Surrogate-model predictions

Pnma IrGe(001) on Cmcm HfSi2(021); estimated r2SCAN+rVV10; separation work: 3 J/m^2
gold (001)/Hf-ended strontium hafnate (010) interface; estimated r2SCAN+rVV10 (remark: this method failed a lab check: a work of adhesion's change between two substrates); ideal work of separation (W_sep): 1.1 J/m^2
titanium aluminide (101)/tantalum(V) nitride (011) interface; estimated r2SCAN+rVV10 (remark: this method failed its lab check); ideal work of separation (W_sep): 2.4 J/m^2
titanium (0001)/zirconium nitride (001) interface; estimated r2SCAN+rVV10 (remark: this method has passed no lab check, and failed one on pairs that react); ideal work of separation (W_sep): 3.4 J/m^2
Cmcm hafnium digermanide (001) with a Pnma titanium monoboride (101) overlayer; estimated r2SCAN+rVV10; separation work: 3.3 J/m^2
Pm-3m ZrIr3 (111) with a P-6m2 tungsten carbide (10-10) overlayer; estimated r2SCAN+rVV10; separation work: 4.9 J/m^2
Fm-3m Li3Sb(100) on R-3m Ba2PCl(10-14); estimated r2SCAN+rVV10; separation work: 1 J/m^2
Fm-3m magnesium silicide (111) with a Pm-3m TmTl (100) overlayer; estimated r2SCAN+rVV10 (remark: this method failed a lab check: work of separation); separation work: 1.6 J/m^2
I-4 zinc gallium telluride (100) with a Pm-3m potassium magnesium fluoride (100) overlayer; estimated r2SCAN+rVV10; separation work: 0.2 J/m^2
Im-3 iridium triarsenide (100) with an Im-3m vanadium (110) overlayer; estimated r2SCAN+rVV10 (remark: this method failed a lab check: work of separation); separation work: 3.7 J/m^2
I4/mcm cobalt distannide (110) with a Pm-3m ScPd3 (100) overlayer; estimated r2SCAN+rVV10; separation work: 2.6 J/m^2
P-3m1 tin disulfide (0001) with a 4H silicon carbide (0001)A overlayer; estimated r2SCAN+rVV10; separation work: 1.5 J/m^2
Fd-3m Bi2Ir2O7(111) on Fm-3m GeTe(111); estimated r2SCAN+rVV10 (remark: this method failed a lab check: work of separation); separation work: 1.3 J/m^2
Fm-3m aluminum (100) with an I4/mcm titanium diantimonide (101) overlayer; estimated r2SCAN+rVV10; separation work: 1.7 J/m^2
Pm-3m barium zirconate (100) with a R-3m potassium lanthanum sulfide (10-14) overlayer; estimated r2SCAN+rVV10; separation work: 1.7 J/m^2
P6_3/mmc manganese antimonide (10-10) with a Fm-3m holmium monotelluride (100) overlayer; estimated r2SCAN+rVV10; separation work: 1 J/m^2
Pm-3m RuAl(100) on Pnma PdSi(101); estimated r2SCAN+rVV10; separation work: 4.5 J/m^2
Im-3m K(110) on Imm2 Cu2SnTe3(101); estimated r2SCAN+rVV10; separation work: 0.9 J/m^2
I-42m Cu2CdSnTe4 (101) with a P4/mmm manganese aluminum (001) overlayer; estimated r2SCAN+rVV10 (remark: this method failed a lab check: work of separation); separation work: 2 J/m^2
Fd-3m dititanium carbide (100) with a Pm-3m Pd3Sn (100) overlayer; estimated r2SCAN+rVV10; separation work: 3.7 J/m^2
Pm-3m Sc3InN (111) with a P-3m1 tantalum hemicarbide (0001) overlayer; estimated r2SCAN+rVV10; separation work: 4.5 J/m^2
R-3c alumina (0001) with an I-42d magnesium germanium arsenide (110) overlayer; estimated r2SCAN+rVV10; separation work: 1 J/m^2
I4/mmm tungsten disilicide (110) with a P4/mmm CuAu (001) overlayer; estimated r2SCAN+rVV10; separation work: 3.5 J/m^2
R-3c praseodymium aluminate (10-14) with a Fm-3m tantalum carbide (100) overlayer; estimated r2SCAN+rVV10 (remark: this method failed a lab check: work of separation); separation work: 1.1 J/m^2
aluminum (001)/scandium disilicate (110) interface; estimated r2SCAN+rVV10 (remark: this method failed a lab check: a work of adhesion's change between two substrates); ideal work of separation (W_sep): 0.7 J/m^2
I4_1md niobium phosphide (103) with a P4_2/mnm dititanium nitride (110) overlayer; estimated r2SCAN+rVV10; separation work: 3.7 J/m^2
Pm-3m RuAl(100) on Fm-3m HfN(100); estimated r2SCAN+rVV10; separation work: 4.1 J/m^2
Pm-3m PdCu3(100) on P-3m1 Ta2C(0001); estimated r2SCAN+rVV10; separation work: 4.8 J/m^2
Pm-3m rubidium calcium fluoride (100) with a Cmcm tantalum monoboride (111) overlayer; estimated r2SCAN+rVV10 (remark: this method failed a lab check: work of separation); separation work: 1.1 J/m^2
beryllium (0001)/cuprous oxide (111) interface; estimated r2SCAN+rVV10 (remark: this method failed a lab check: a work of adhesion's change between two substrates); ideal work of separation (W_sep): 2.9 J/m^2
Pnma Cr3C(001) on Fm-3m ThN(100); estimated r2SCAN+rVV10; separation work: 3 J/m^2
Pnma calcium zirconate (100) with a P6/mmm yttrium diboride (11-20) overlayer; estimated r2SCAN+rVV10 (remark: this method failed a lab check: work of separation); separation work: 2.3 J/m^2